Nb(110) on W2C(101) (ζ-Fe2N structure) | ML-r²SCAN+rVV10 (remark: this method failed a lab check) | work of separation W_sep: 4.81 J m⁻²
CuZn(110)/SnO2(110) interface | ML-r²SCAN+rVV10 (remark: this method failed a lab check) | work of separation W_sep: 1.53 J m⁻²
Al3Sc(111)/Sr-terminated SrVO3(001) interface | ML-r²SCAN+rVV10 (remark: this method failed a lab check) | work of separation W_sep: 1.09 J m⁻²
Ni(111)/RuB2(110) interface | ML-r²SCAN+rVV10 (remark: this method failed a lab check) | work of separation W_sep: 4.37 J m⁻²
Ir(111)/HfSi2(101) interface | ML-r²SCAN+rVV10 (remark: this method failed a lab check) | work of separation W_sep: 4.47 J m⁻²
Pb(001) on Sr-ended SrHfO3(101) (orthorhombic perovskite structure) | ML-r²SCAN+rVV10 (remark: this method failed a lab check) | work of separation W_sep: 0.53 J m⁻²
CuZn(110)/BP(110) interface | ML-r²SCAN+rVV10 (remark: this method failed a lab check) | work of separation W_sep: 1.97 J m⁻²
Tl(0001)/B-terminated ReB2(0001) interface | ML-r²SCAN+rVV10 (remark: this method failed a lab check) | work of separation W_sep: 1.01 J m⁻²
W(110)/BaO-terminated BaZrO3(001) interface | ML-r²SCAN+rVV10 (remark: this method failed a lab check) | work of separation W_sep: 1.01 J m⁻²
Hf(0001)/C-terminated Ti3AlC(111) interface | ML-r²SCAN+rVV10 (remark: this method failed a lab check) | work of separation W_sep: 4.84 J m⁻²
TiN(001)/PtCoO2(01−12) interface | ML-r²SCAN+rVV10 (remark: this method failed a lab check) | work of separation W_sep: 2.16 J m⁻²
Mo(110)/LaScO3(010) interface | ML-r²SCAN+rVV10 (remark: this method failed a lab check) | work of separation W_sep: 1.81 J m⁻²
CuZn(110) on LaAlO3(10−10) (rhombohedral perovskite structure) | ML-r²SCAN+rVV10 (remark: this method failed a lab check) | work of separation W_sep: 0.81 J m⁻²
Sn(100) on TaB(111) (CrB structure) | ML-r²SCAN+rVV10 (remark: this method failed a lab check) | work of separation W_sep: 2.26 J m⁻²
TiN(001)/V2O5(001) interface | ML-r²SCAN+rVV10 (remark: this method failed a lab check) | work of separation W_sep: 1.70 J m⁻²
Pd(001)/CoSi2(111) interface | ML-r²SCAN+rVV10 (remark: this method failed a lab check) | work of separation W_sep: 4.32 J m⁻²
CoAl(110)/RuO2(100) interface | ML-r²SCAN+rVV10 (remark: this method failed a lab check) | work of separation W_sep: 3.16 J m⁻²
Rh(001) on Si-ended CoSi(111) (FeSi structure) | ML-r²SCAN+rVV10 (remark: this method failed a lab check) | work of separation W_sep: 4.65 J m⁻²
Ir(111) on TiAl-ended Ti3AlN(111) (antiperovskite structure) | ML-r²SCAN+rVV10 (remark: this method failed a lab check) | work of separation W_sep: 6.21 J m⁻²
Bi(0001)/Ta2C(01−12) interface | ML-r²SCAN+rVV10 (remark: this method failed a lab check) | work of separation W_sep: 1.98 J m⁻²
Rh(001)/MoC(10−11) interface | ML-r²SCAN+rVV10 (remark: this method failed a lab check) | work of separation W_sep: 4.94 J m⁻²
Au(001)/Ti5Si3(10−10) interface | ML-r²SCAN+rVV10 (remark: this method failed a lab check) | work of separation W_sep: 3.34 J m⁻²
CuPd(110)/InTaO4(−111) interface | ML-r²SCAN+rVV10 (remark: this method failed a lab check) | work of separation W_sep: 1.26 J m⁻²
Bi(0001) on O-ended PtCoO2(01−11) (delafossite structure) | ML-r²SCAN+rVV10 (remark: this method failed a lab check) | work of separation W_sep: 1.10 J m⁻²